Surrogate-model predictions

We ran ML-estimated HSE06 on a Na interstitial neighboring a F-on-N substitution in BN (F-43m) and found that its association energy ((F_N-Naᵢ)³⁺ formed from F_N²⁺ + Naᵢ⁺, positive means attraction) is -1.59 eV.
We ran ML-predicted HSE06 on Cr on Ge's site next to interstitial vanadium (V, which isn't a vacancy) in diamond-cubic Ge (Fd-3m) and found that its association energy (neutral defects, positive means attraction) is 0.52 eV.
We ran surrogate HSE06 on an Al vacancy neighboring an As-on-N substitution in w-AlN and found that its association energy ((As_N-V_Al)⁴⁺ formed from As_N³⁺ + V_Al⁺, positive means attraction) is 6.4 eV.
We ran ML-predicted HSE06 on an In-on-W substitution neighboring an Al-on-W substitution in 2H-WSe₂ (P6₃/mmc) and found that its association energy ((Al_W-In_W)⁻ formed from Al_W⁻ + In_W⁰, positive means attraction) is 0.41 eV.
When S on O's site next to Se on O's site in beta-Ga2O3 (C2/m) is calculated with surrogate HSE06, the association energy (neutral defects, positive means attraction) is 0.06 eV.
We ran surrogate HSE06 on As on In's site next to Cl on P's site in zinc-blende InP (F-43m) and found that its association energy (EF = Ev + Eg/2, positive means attraction) is 0.93 eV.
When P on F's site next to a vacancy of F in CaF2 (Fm-3m) is calculated with surrogate HSE06, the association energy ((P_F-V_F)⁷⁺ formed from P_F⁶⁺ + V_F⁺, positive means attraction) is -1.73 eV.
We ran ML-HSE06 on a Cl interstitial neighboring a Cl-on-C substitution in 4H-SiC and found that its association energy ((Cl_C-Clᵢ)²⁺ formed from Cl_C⁺ + Clᵢ⁺, positive means attraction) is 1.63 eV.
When a Sr-on-Zn substitution neighboring a Li-on-Ga substitution in InGaZnO₄ (P2/m) (an ordered alloy) is calculated with estimated HSE06, the association energy ((Li_Ga-Sr_Zn)²⁻ formed from Li_Ga²⁻ + Sr_Zn⁰, positive means attraction) is 0.17 eV.
We ran surrogate HSE06 on Ag on Cd's site next to interstitial Na in zinc-blende CdTe (F-43m) and found that its association energy (neutral defects, positive means attraction) is 1.8 eV.
We ran estimated HSE06 on a Ni interstitial neighboring a Mo-on-In substitution in bixbyite In₂O₃ (Ia-3) and found that its association energy (neutral defects, positive means attraction) is 0.28 eV.
We ran ML-predicted HSE06 on Au on Si's site next to interstitial Ni in diamond cubic Si (Fd-3m) and found that its association energy ((Au_Si-Niᵢ)⁰ formed from Au_Si⁰ + Niᵢ⁰, positive means attraction) is 0.64 eV.
We ran ML-HSE06 on In on Mo's site next to N on S's site in 2H-MoS2 (P63/mmc) and found that its association energy ((In_Mo-N_S)³⁻ formed from In_Mo²⁻ + N_S⁻, positive means attraction) is -0.73 eV.
We ran ML-estimated HSE06 on a Sb-on-Si substitution neighboring a Hf-on-Si substitution in low quartz (SiO₂) and found that its association energy (neutral defects, positive means attraction) is 0.18 eV.
We ran estimated HSE06 on N on O's site next to S on O's site in monoclinic ZrO2 (P21/c) and found that its association energy (neutral defects, positive means attraction) is 0.55 eV.
We ran ML-estimated HSE06 on an In-on-Ga substitution neighboring a F-on-As substitution in cubic GaAs and found that its association energy ((F_As-In_Ga)²⁺ formed from F_As²⁺ + In_Ga⁰, positive means attraction) is 0.32 eV.
We ran ML-HSE06 on a Re-on-Hf substitution neighboring a C-on-O substitution in monoclinic HfO₂ (P2₁/c) and found that its association energy ((C_O-Re_Hf)⁸⁺ formed from C_O⁶⁺ + Re_Hf²⁺, positive means attraction) is -2.4 eV.
We ran estimated HSE06 on a Mn interstitial neighboring a H interstitial in sinoite (Si₂N₂O) and found that its association energy (neutral defects, positive means attraction) is 2.79 eV.
We ran ML-predicted HSE06 on a W-on-Ga substitution neighboring a Li-on-In substitution in CuAu-I ordered InGaAs₂ (P-4m2) (an ordered alloy) and found that its association energy ((Li_In-W_Ga)⁰ formed from Li_In²⁻ + W_Ga²⁺, positive means attraction) is 1.04 eV.
When a Co interstitial neighboring a C-on-Ga substitution in wurtzite GaN (P6₃mc) is calculated with ML-predicted HSE06, the association energy (p-type limit, EF = Ev, positive means attraction) is 0.11 eV.
We ran estimated HSE06 on an O interstitial neighboring a K interstitial in β-Si₃N₄ and found that its association energy (neutral defects, positive means attraction) is 4.28 eV.
When a C interstitial neighboring a Ti-on-Zn substitution in wurtzite ZnO is calculated with estimated HSE06, the association energy ((Ti_Zn-Cᵢ)³⁺ formed from Ti_Zn²⁺ + Cᵢ⁺, positive means attraction) is -1 eV.
When an In substitutional neighboring a Be substitutional in cubic diamond (C) is calculated with ML-predicted HSE06, the association energy ((Be_C-In_C)⁻ formed from Be_C⁻ + In_C⁰, positive means attraction) is 4.84 eV.
When a Te-on-O substitution neighboring a C-on-La substitution in hexagonal La₂O₃ is calculated with ML-HSE06, the association energy (neutral defects, positive means attraction) is 2.37 eV.